Within ML-r2SCAN with hybrid band edges, the monolayer WSe$_{2}$–a-Hf$_{0.9}$Ba$_{0.1}$O$_{1.9}$ interface (remark: a learned potential made the glass; this method failed a lab check) is found to have an electron barrier of 1.97 eV. Cl at the O position (ClO) in Cs$_{4}$Bi$_{2}$O$_{5}$ (space group P-1) was studied in ML-HSE06 (remark: further charges may be stable), where its transition level above valence band (+1/0) equals 2.38 eV.